These calculated values have been blurred a little, so none is exact

crystal, space group, case, method, remark, result
diamond (carbon), -, complex of a substitutional P dopant and a substitutional Si dopant, approximate HSE06, -, Eb for P_C[0] + Si_C[0] + e⁻ → (P_C-Si_C)[-] (isolated defects minus complex) -0.65 eV
HZO (HfZrO4), "Pc, monoclinic", "complex of Sc incorporated on the Hf sublattice and W incorporated on the Hf sublattice, modeled as an ordered alloy", approximate HSE06, some electrons of Sc_Hf–W_Hf(-4) may be the host's own; some electrons of W_Hf(-3) may be the host's own, Eb for Sc_Hf[-] + W_Hf[3-] → (Sc_Hf-W_Hf)[4-] (isolated defects minus complex) -0.51 eV